Estimates for ideal, clean interfaces

I4/mcm Ta2B(211) on Imm2 Cu2GeTe3(010) by estimated r²SCAN+rVV10 -> work of separation per unit area 2.33 J m-2
I4/mcm Zr2Ni (101) grown on I4/mmm WSi2 (001) by estimated r²SCAN+rVV10 -> work of separation per unit area 4.39 J m-2
Fm-3m Ir (110) grown on P6/mmm HfB2 (0001) by estimated r²SCAN+rVV10 -> work of separation per unit area 6.83 J m-2
Fd-3m LaPt2 (100) grown on R-3m CaCN2 (01-12) by estimated r²SCAN+rVV10 (remark: this method failed a lab check: work of separation) -> work of separation per unit area 1.14 J m-2
Al-terminated AlB2 (0001) (aluminium diboride type) with a CuZn (110) overlayer by estimated r²SCAN+rVV10 (remark: this method has passed no lab check, and failed one on pairs that react) -> interface separation energy 2.58 J m-2
C2/m MgV2O6 (001) grown on F-43m GaAs (110) by estimated r²SCAN+rVV10 -> work of separation per unit area 0.54 J m-2
Sn-terminated SrSnO3 (010) (orthorhombic perovskite type) with a RuAl (110) overlayer by estimated r²SCAN+rVV10 (remark: this method failed a lab check: a work of adhesion's change between two substrates) -> interface separation energy 2.43 J m-2
Pm-3m TbHg (110) grown on F-43m ZnTe (110) by estimated r²SCAN+rVV10 (remark: this method failed a lab check: work of separation) -> work of separation per unit area 1.29 J m-2
P42/mnm MoO2 (101) grown on P63/mmc Os (0001) by estimated r²SCAN+rVV10 -> work of separation per unit area 3.3 J m-2
P-6m2 MoC(10-10) on Pm-3m BaNbO3(100) by estimated r²SCAN+rVV10 -> work of separation per unit area 2.82 J m-2
P63/mmc Hf2S (0001) grown on P63/mmc CuS (0001) by estimated r²SCAN+rVV10 -> work of separation per unit area 4.64 J m-2
Pm-3m CoAl (100) grown on P63/mmc Ti3Al (0001) by estimated r²SCAN+rVV10 -> work of separation per unit area 5.73 J m-2
Pm-3m RuAl (110) grown on P-421m BaS3 (100) by estimated r²SCAN+rVV10 (remark: this method failed a lab check: work of separation) -> work of separation per unit area 2.29 J m-2
Y2Si2O7 (111) (thortveitite type) with a Pt (111) overlayer by estimated r²SCAN+rVV10 (remark: this method failed a lab check: a work of adhesion's change between two substrates) -> interface separation energy 0.95 J m-2
P63/mmc Mg (10-10) grown on P63/mcm Ta5N6 (0001) by estimated r²SCAN+rVV10 -> work of separation per unit area 2.09 J m-2
P4/nmm ThOSe(001) on Fdd2 PdF4(100) by estimated r²SCAN+rVV10 -> work of separation per unit area 1.52 J m-2
Fm-3m Cu (100) grown on R-3m AgScO2 (01-12) by estimated r²SCAN+rVV10 (remark: this method failed a lab check: work of separation) -> work of separation per unit area 1.34 J m-2
Fm-3m Pt (111) grown on Fd-3m ZnAl2S4 (100) by estimated r²SCAN+rVV10 (remark: this method failed a lab check: work of separation) -> work of separation per unit area 1.9 J m-2
P21/m Ir4Si5(001) on P63/mmc Ti2AlC(0001) by estimated r²SCAN+rVV10 -> work of separation per unit area 4.62 J m-2
P63/mmc Zr(10-11) on F-43m CdSe(100) by estimated r²SCAN+rVV10 (remark: this method failed a lab check: work of separation) -> work of separation per unit area 2.48 J m-2
P42/mnm MoO2(100) on Pnma Ru2Si(001) by estimated r²SCAN+rVV10 -> work of separation per unit area 1.68 J m-2
F-43m CuI (110) grown on Fm-3m NaI (100) by estimated r²SCAN+rVV10 -> work of separation per unit area 0.17 J m-2
Pm-3n V3Sn(110) on Pnma Ni2Ge(100) by estimated r²SCAN+rVV10 -> work of separation per unit area 4.48 J m-2
Pm-3m TmMg (100) grown on Pm-3m TiTc (100) by estimated r²SCAN+rVV10 -> work of separation per unit area 3.67 J m-2